formula	space group	theory	result
BaCr2VO6	Cmcm	ML-r2SCAN+U	average electron effective mass 5.5 m0
Sr2Mg2(SnN2)N2	Pnma	ML-hybrid DFT (HSE06)	ε_inf 5.31
BaCo5Ge3	Cmcm	ML-hybrid DFT (HSE06)	predicted electronic band gap 0.00 eV
Sr3Dy4O9	P31c	ML-DFT (r2SCAN)	average electron effective mass 0.65 m0